Machine-learning estimates, not calculations

Q: What does ML-predicted r2SCAN give for interstitial chromium diffusion in rutile GeO2 (q = +2)?
A: The migration barrier is 0.88 eV.

Task: estimate the ML-r2SCAN result for interstitial tungsten diffusion in 3C-CSi (q = +2).
Answer: migration barrier 2.07 eV

Task: estimate the ML-estimated r2SCAN result for V_O-mediated I_O diffusion in monoclinic O2Zr (q = +1).
Answer: migration barrier 2.82 eV

Q: What does estimated HSE06 give for the arsenic-strontium pair (AsO–SrHf) in baddeleyite-type HfO2?
A: The E_b ((As_O-Sr_Hf) (q = -3) from As_O (q = -1) + Sr_Hf (q = -2), isolated defects minus complex) is -0.32 eV.